Estimates, from a fitted model

# ML-estimated Debye temperature [K]; ML-estimated enthalpy of formation [eV per atom]; ML-estimated fusion temperature [K]; ML-estimated highest phonon frequency [meV]
iridium rhodium nickel selenide Ir0.58Rh0.324Ni0.036Se2 is 232, -0.43, 1369, 32.7
ytterbium palladium germanide YbPd2Ge is 193, -0.9, 1539, 26.9
calcium copper gallium silicide Ca2Cu2Ga0.8Si0.2 is 282, -0.29, 937, 32.7
Al2CeNi5 is 368, -0.54, 1449, 44.9
HfPt4As2 is 204, -0.68, 1511, 29.5
intermetallic Ba0.4Sr0.6Pb3 is 130, -0.44, 976, 16.2
zirconium hafnium tantalum nitride ZrHfTaN3 is 505, -1.7, 3112, 73.9
intermetallic NbMoTi is 341, -0.12, 2143, 36.3
intermetallic V1.42Ir0.58 is 430, -0.43, 2172, 42.0
MgPdS8V4 is 351, -1.1, 1518, 53.0
intermetallic Ag2Bi is 162, 0.06, 807, 16.5
calcium lithium magnesium germanide CaLi2Mg2Ge2 is 411, -0.48, 1205, 45.5
intermetallic Tl2Cr (Cmmm) is 137, 0.17, 826, 19.6
intermetallic Er2Pd2Sn is 214, -1.0, 1618, 23.9
La2Co5B4 is 467, -0.41, 1668, 78.5
lead cobalt ruthenium selenide PbCo3Ru4Se12 is 281, -0.44, 1207, 35.0
YPPt5 is 266, -0.8, 1881, 39.9
titanium cerium oxide TiCeO is 324, -2.2, 2109, 50.6
BaAg2SnSe3.92S0.08 is 160, -0.8, 1119, 32.8
yttrium osmium oxide Y3OsO7 is 473, -3.1, 2134, 99.1
cerium ruthenium oxide CeRuO4 is 446, -2.4, 1811, 84.6
HoKMo2H2O9 is 299, -2.2, 1080, 208
iron tantalum vanadium oxide FeTaV4O8 is 487, -2.5, 1935, 90.2
tin iridium nitride SnIr3N (Pm-3m) is 241, -0.01, 1521, 59.0
gadolinium ruthenium boride GdRu2B2 is 358, -0.54, 1959, 82.6
BaHfLi2Se4 is 196, -1.7, 1441, 41.4
sodium potassium iridium oxide NaK3IrO4 is 268, -1.5, 1054, 86.3
Sr2MnZn2P2O2 is 290, -1.6, 1544, 61.0
Fe3Cu3Sn4Se8S2 is 212, -0.43, 943, 37.8
CaB12Os4 is 603, -0.34, 2338, 118
TiFe2Ge is 569, -0.46, 1844, 37.0
Pt5BP is 229, -0.31, 1451, 78.1